# Properties predicted by machine learning for materials that may not exist

ZnSb4Te7(10-10) surface [P-3m1]
functional: ML-r²SCAN
surface energy: 0.27 J/m2

amorphous Si87Al13 oxynitride with 37% N
functional: ML-r²SCAN
remark: a learned potential made the glass
predicted gap with tail states: 3.78 eV

Al0.3125Ga0.6875Sb/In0.0625Al0.25Ga0.6875P on GaSb(110)
functional: ML-HSE06 + spin-orbit coupling
remark: this method failed a lab check
electron barrier from the first layer into the second: -0.85 eV

Rb6Th2ZrS3Cl15 [I4mm]
functional: ML-r2SCAN+U
hole mass: 7.0 m_e

Ru with Ba in solid solution (900 K)
functional: ML-r²SCAN
free energy of segregation to grain boundaries: -1.88 eV

Mg (0001) deposited on fluorite-type SrF2 (111)
functional: ML-r2SCAN+rVV10 with HSE06 band edges
electron barrier: 2.14 eV

amorphous Te37Pb31Fe23Si9 oxide
functional: ML-r2SCAN+rVV10
remark: a learned potential made the glass
formation energy: -1.57 eV/atom

TiAl3CrPdRh2 [Cm]
functional: ML-r²SCAN
plasma frequency: 2.41 eV

LiMoRuSi [F-43m]
functional: ML-r²SCAN
shear modulus: 93 GPa

GaAlTe3(010) surface [Cc]
functional: ML-r2SCAN+rVV10
ionization potential: 5.20 eV

I4/mmm Rb2HgO2(001) on F-43m CdTe(100)
functional: ML-r2SCAN+rVV10
remark: this method failed a lab check
work of separation: 0.37 J/m²

single-layer GaSe contacted by V (110)
functional: ML-r2SCAN+rVV10 with HSE06 band edges
remark: this method failed a lab check
electron barrier: 1.46 eV

La2O2Te (103) contacted by TiN (100), coincidence cell 3
functional: ML-r2SCAN+rVV10 with HSE06 band edges
remark: this method failed a lab check
electron barrier: 0.92 eV

CsOs(PO4)2 [P-3]
functional: ML-r²SCAN
electron effective mass: 4.5 m_e

CaBi4S7 [Cm]
functional: ML-r2SCAN+rVV10
formation energy: -0.78 eV/atom

ErS on ZnS(110)
functional: ML-r²SCAN
interface energy: -0.64 J/m²